Surrogate-model predictions

Q: What does ML-r²SCAN+rVV10 give for I-4 BPO4(100) on C2/m Sc2Si2O7(010)?
A: The ideal work of separation is 0.7 J m⁻².

Q: What does ML-r²SCAN+rVV10 give for a CoB(001) (Pnma)/YSi2(001) (I4_1/amd) stack?
A: The ideal work of separation is 3.4 J m⁻².

Task: estimate the ML-r²SCAN+rVV10 result for a Pt2Ge3(100) (Pnma)/TlInS2(0001) (P6_3/mmc) stack (remark: this method failed a lab check: work of separation).
Answer: ideal work of separation 0.7 J m⁻²

Task: estimate the ML-r²SCAN+rVV10 result for an YB2(10-10) (P6/mmm)/MgSiAs2(110) (I-42d) stack (remark: this method failed a lab check: work of separation).
Answer: ideal work of separation 2.7 J m⁻²

Q: What does ML-r²SCAN+rVV10 give for a MgAu(110) (Pm-3m)/AgSbF6(100) (Ia-3) stack (remark: this method failed a lab check: work of separation)?
A: The ideal work of separation is 1.4 J m⁻².

Q: What does ML-r²SCAN+rVV10 give for a PdHg(101) (P4/mmm)/LuVO4(100) (I4_1/amd) stack (remark: this method failed a lab check: work of separation)?
A: The ideal work of separation is 0.5 J m⁻².

Task: estimate the ML-r²SCAN+rVV10 result for a MoO2(001) (P4_2/mnm)/TaC(100) (Fm-3m) stack.
Answer: ideal work of separation 1.8 J m⁻²

Q: What does ML-r²SCAN+rVV10 give for Pnma HfSi(210) on P4/mmm Ca3BN3(110) (remark: this method failed a lab check: work of separation)?
A: The ideal work of separation is 1.3 J m⁻².

Task: estimate the ML-r²SCAN+rVV10 result for the interface between Ir(001) and B-terminated CuAl2-type Ta2B(001) (remark: this method has passed no lab check, and failed one on pairs that react).
Answer: ideal work of separation 6 J m⁻²

Task: estimate the ML-r²SCAN+rVV10 result for a KCl(110) (Fm-3m)/HfS3(001) (P2_1/m) stack.
Answer: ideal work of separation 0.2 J m⁻²

Q: What does ML-r²SCAN+rVV10 give for a Fe3Al2Si4(010) (Cmcm)/Mo3B2(110) (P4/mbm) stack?
A: The ideal work of separation is 4.2 J m⁻².

Task: estimate the ML-r²SCAN+rVV10 result for a Ca(100) (Fm-3m)/ZrPtGe(100) (Pnma) stack.
Answer: ideal work of separation 2.7 J m⁻²

Task: estimate the ML-r²SCAN+rVV10 result for I41/amd WB(001) on Pm-3m Ti3AlC(100).
Answer: ideal work of separation 4.1 J m⁻²

Q: What does ML-r²SCAN+rVV10 give for a ScPt(110) (Pm-3m)/ZrN(100) (Fm-3m) stack?
A: The ideal work of separation is 2.5 J m⁻².

Task: estimate the ML-r²SCAN+rVV10 result for a CoPt(100) (P4/mmm)/Ta2O5(110) (C2/c) stack (remark: this method failed a lab check: work of separation).
Answer: ideal work of separation 1.3 J m⁻²

Q: What does ML-r²SCAN+rVV10 give for the interface between K(110) and zircon-type ZrSiO4(101) (remark: this method failed a lab check: a work of adhesion's change between two substrates)?
A: The ideal work of separation is 0.9 J m⁻².

Task: estimate the ML-r²SCAN+rVV10 result for a CoGa3(001) (P4_2/mnm)/Au(111) (Fm-3m) stack.
Answer: ideal work of separation 2.6 J m⁻²

Q: What does ML-r²SCAN+rVV10 give for a BaTe(100) (Fm-3m)/Bi2OS2(001) (P4/nmm) stack?
A: The ideal work of separation is 0.4 J m⁻².

Q: What does ML-r²SCAN+rVV10 give for a TiW(100) (Fd-3m) [bcc (100)]/LiCl(100) (Fm-3m) stack (remark: this method failed a lab check: work of separation)?
A: The ideal work of separation is 0.5 J m⁻².

Task: estimate the ML-r²SCAN+rVV10 result for a BiVO4(001) (Pbcn)/ScAlN2(100) (Pmc2_1) [wurtzite (11-20)] stack.
Answer: ideal work of separation 2.3 J m⁻²

Q: What does ML-r²SCAN+rVV10 give for a ZrMo2(100) (Fd-3m)/Zn(0001) (P6_3/mmc) stack?
A: The ideal work of separation is 3.2 J m⁻².

Task: estimate the ML-r²SCAN+rVV10 result for an Ag(110) (Fm-3m)/Cd(10-10) (P6_3/mmc) stack.
Answer: ideal work of separation 1.9 J m⁻²

Task: estimate the ML-r²SCAN+rVV10 result for a ScB12(111) (Fm-3m)/PbSb2O6(11-20) (P-31m) stack (remark: this method failed a lab check: work of separation).
Answer: ideal work of separation 3.4 J m⁻²

Task: estimate the ML-r²SCAN+rVV10 result for P21/m PbTi3O7(001) on Pbam Ca2SnO4(010).
Answer: ideal work of separation 1.6 J m⁻²